# Neural-network predictions for possibly hypothetical materials

With ML-HSE, we obtain for V3W2Mo3 (space group Immm) a predicted E_gap of 0.00 eV.
With ML-r²SCAN, we obtain for TaNb14Sn (space group Fm-3m) an enthalpy of formation of -0.02 eV atom⁻¹.
With ML-r2SCAN+rVV10, we obtain for Bi2AsS2 (space group C2/m) an average electron effective mass of 0.242 m₀.
Calculations on amorphous As27Si27S26Ge20 with ML-r2SCAN with HSE06's shift (remark: a learned potential made the glass; this method failed a lab check) yield a predicted E_Tauc of 1.12 eV.